Learned estimates of DFT results for possibly hypothetical materials (not first-principles results):

With ML-DFT-r2SCAN, we obtain for cubic Al5Sr (#216) an interband ε2 at 1.5 eV of 42.1. Calculations on orthorhombic Sc4CuPtLa2 (#38) with ML-DFT-r2SCAN yield an interband ε2 at 1.5 eV of 26.7. Calculations on monoclinic Ni2CoSc4 (#12) with ML-DFT-r2SCAN yield an interband ε2 at 1.5 eV of 22.2. Calculations on orthorhombic Zn9Pd2Sr3 (#71) with ML-DFT-r2SCAN yield an interband ε2 at 1.5 eV of 20.9. Calculations on triclinic In5Ag2Mg2 (#2) with ML-DFT-r2SCAN yield an interband ε2 at 1.5 eV of 36.2. With ML-DFT-r2SCAN, we obtain for Mg6Pd5Au (Cmmm) an interband ε2 at 1.5 eV of 4.85. Calculations on Ca3PtCu (Pmmn) with ML-DFT-r2SCAN yield an interband ε2 at 1.5 eV of 15.4. With ML-r²SCAN+rVV10, we obtain for orthorhombic IrSrSb2 (#63) an interband ε2 at 1.5 eV of 14.2. With ML-DFT-r2SCAN, we obtain for orthorhombic Pb3CaGe (#74) an interband ε2 at 1.5 eV of 32.8. Calculations on tetragonal Bi6Cu4Ba3P2 (#119) with ML-r²SCAN+rVV10 yield an interband ε2 at 1.5 eV of 13.4. Calculations on orthorhombic Au2Zn6Mn4YLa2 (#63) with ML-DFT-r2SCAN yield an interband ε2 at 1.5 eV of 25.2. Calculations on rhombohedral Tc2Ba6ON6 (#148) with ML-DFT-r2SCAN yield an interband ε2 at 1.5 eV of 2.45. Calculations on CuRuAuSe3 (P4/mmm) with ML-r²SCAN+rVV10 yield an interband ε2 at 1.5 eV of 15.2. With ML-DFT-r2SCAN, we obtain for hexagonal V2NbB6 (#191) an interband ε2 at 1.5 eV of 24.9. Calculations on monoclinic Nb3Zn4Pd2 (#12) with ML-DFT-r2SCAN yield an interband ε2 at 1.5 eV of 32.9. With ML-DFT-r2SCAN, we obtain for rhombohedral InRhZr6 (#148) an interband ε2 at 1.5 eV of 33.8. With ML-r²SCAN+rVV10, we obtain for orthorhombic IrBaSb2 (#63) an interband ε2 at 1.5 eV of 14.7. With ML-DFT-r2SCAN, we obtain for Ac4Pd13C4 (Cmmm) an interband ε2 at 1.5 eV of 18.0. With ML-DFT-r2SCAN, we obtain for Ni5Pt5In2 (C2/m) an interband ε2 at 1.5 eV of 29.0. Calculations on monoclinic Hf2Y8Sb2Te7As4 (#10) with ML-r²SCAN+rVV10 yield an interband ε2 at 1.5 eV of 8.1. With ML-DFT-r2SCAN, we obtain for tetragonal Nb3Rh4Zr (#123) an interband ε2 at 1.5 eV of 28.4. Calculations on orthorhombic Mo5Ta6Si (#71) with ML-DFT-r2SCAN yield an interband ε2 at 1.5 eV of 36.5. With ML-DFT-r2SCAN, we obtain for cubic ZnWV6 (#200) an interband ε2 at 1.5 eV of 42.3. With ML-DFT-r2SCAN, we obtain for orthorhombic Sn3Ga4Zn10Zr12Sr (#63) an interband ε2 at 1.5 eV of 25.1.